Estimates, from a fitted model

For each compound: ML-estimated elastic constant C11 [GPa]; ML-estimated modulus of rigidity [GPa]; ML-estimated enthalpy of formation from the elements [eV/atom]; ML-estimated volume per atom [Å³]; ML-estimated thermal conductivity λ [W/m·K]
PbCu0.73Nb0.27O3 is 159, 41.6, -1.3, 13.08, 1.9
V5P6 is 266, 110, -0.79, 13.71, 7.5
Pt0.99Mg0.01 is 341, 64, 0.00, 15.08, 63
yttrium iron bismuth oxide Y3Fe3Bi2O12 is 190, 57, -2.4, 13.21, 2.7
barium tantalum nitride Ba0.25Ta0.75N1.02 is 434, 119, -1.3, 13.23, 15
rubidium nickel iridium chloride Rb7Ni3Ir2Cl21 is 27.5, 8.2, -1.5, 25.9, 0.76
TiTe2O8 is 211, 77, -1.6, 11.97, 5.8
Hf0.39Ta0.61 is 198, 40.3, -0.05, 19.77, 18
CrFePd is 207, 67, -0.04, 13.47, 23
ruthenium gallium silicide RuGa2.98Si0.02 is 194, 66, -0.38, 17.56, 4.2
sodium zinc hydride Na2Zn3H8 is 35.4, 13.3, -0.12, 12.37, 2.3
manganese iron oxide Mn0.0465Fe0.8835O is 247, 53, -1.5, 10.14, 4.9
O8Sr6Ti is 180, 62, -3.2, 15.95, 2.2
Na0.8TlPb0.2 intermetallic is 30.6, 7.4, -0.19, 27.6, 15
Sr5P3F is 95, 30.4, -1.7, 26.5, 1.3
Al0.8Ni0.632Co5.688W0.88 intermetallic is 308, 102, -0.13, 11.50, 16
Ba2Li3Cu4As5 is 118, 34.0, -0.64, 19.55, 4.8
manganese beryllium oxide MnBe2O4 is 339, 110, -2.6, 8.47, 10
Ni2TmNd2B14C is 394, 135, -0.54, 9.87, 23
Fe0.74Al0.26 intermetallic is 196, 73, -0.20, 12.22, 33
Co0.7Ni0.3 intermetallic is 302, 82, -0.03, 11.00, 120
Ti0.35V0.65 intermetallic is 161, 31.9, -0.03, 15.27, 16
Mn2YB2N is 332, 111, -0.8, 10.90, 9
InGa3As4 is 105, 40.0, -0.37, 23.8, 10